Calculated results with some random noise added

Q: What does approximate r²SCAN give for vacancy-assisted diffusion of substitutional rhenium on tungsten sites in tungsten (space group Im-3m, No. 229) (bcc) (remark: The final single points moved r2SCAN's barrier by +0.27 eV, so it depends on the k-points, or on which electronic state a run finds)?
A: The 3D migration energy barrier Em is 1.51 eV.